Estimated by a model fitted to DFT

gold (001) on platinum silicide (111) was studied in ML-r2SCAN+rVV10 (remark: this method has passed no lab check, and failed one on pairs that react), where its work of separation equals 2.35 J/m².
the Cu₃Al (100)/titanium disilicide (111) [Fddd] interface was studied in ML-r2SCAN+rVV10, where its work of separation equals 2.5 J/m².
yttrium (0001) on nickel germanide (111) was studied in ML-r2SCAN+rVV10 (remark: this method has passed no lab check, and failed one on pairs that react), where its work of separation equals 3.14 J/m².
Within ML-r2SCAN+rVV10, the Cr₃C (001)/Co₂AlSi₂ (0001) interface is found to have a work of separation of 4.75 J/m².
Within ML-r2SCAN+rVV10, barium (110) on Si-terminated trimolybdenum silicide (110) (remark: this method has passed no lab check, and failed one on pairs that react) is found to have a work of separation of 2.11 J/m².
the tetragonal molybdenum dioxide (101)/copper (111) interface was studied in ML-r2SCAN+rVV10, where its work of separation equals 1.75 J/m².
Within ML-r2SCAN+rVV10, the BaMoO₃ (110)/lanthanum ferrite (100) interface (remark: this method failed a lab check: work of separation) is found to have a work of separation of 3.01 J/m².
Within ML-r2SCAN+rVV10, the cobalt monoboride (001)/beryllium fluoride (101̄0) interface (remark: this method failed a lab check: work of separation) is found to have a work of separation of 0.9 J/m².